Estimates, from a fitted model

# ML-estimated energy gap [electron volts]; ML-estimated static dielectric constant; ML-estimated isotropic shear modulus [gigapascals]
CsHgP, 0.75, 13.6, 15
Cu2CdI4, 2.8, 6.9, 10
HoP0.08Cr1.92IO9, 2.0, 10.5, 27
Ca2Nd4Ti7NiO23, 2.7, 46.7, 90
Ba3GeS, 0.63, 24.8, 16
Cd2CuO2F2, 2.6, 11.2, 37
RbCaSbS4, 2.5, 10.0, 11
Pb0.5Au0.5In6Te10, 0.78, 23.1, 13
InAgS2O8, 4.2, 8.5, 25
Rb2SrNb2Se11, 1.5, 11.6, 11
YSi2P3O, 1.6, 14.3, 39
Pb1.83Mg0.25Nb1.75O6.39, 3.5, 83, 39
ZnHN, 3.1, 7.4, 31
Rb2AgVCl6, 2.3, 7.4, 10
Cs0.95Rb0.05Bi3S5 (Pnma), 1.1, 49.6, 16
Na2Ga2GeO6, 4.5, 7.3, 32
LiH6CN2ClO2, 6.2, 4.63, 9
CuLiB14, 1.7, 11.2, 150
Te3P2, 1.0, 87, 17
VSO, 0.62, 20.1, 39
Fe4SiTeO10, 2.5, 15.0, 46
Cs0.92Rb0.08SnI3, 1.3, 27.5, 7.4
BaSr2WO6, 3.7, 22.2, 43
ZnMn0.99Mg0.01Ga4Se8, 2.4, 10.2, 23